Compound, Space group, Case, Method, Result
Eu2(CN2)Br2, C2/m, -, ML-r²SCAN, elastic stiffness constant C13 29 GPa
P₂Te₂O₉, Cc, at a temperature of 300 K, ML-r²SCAN, κL at 100 nm grain size 1.80 W/m·K
CsRu₂P₂, I4/mmm, -, ML-r²SCAN, volumetric mass density 5.83 g/cc
Mg₂Sc₈Mn₂CuAg₂Au, Pmmm, -, ML-r²SCAN, Debye-averaged speed of sound 2.93 km/s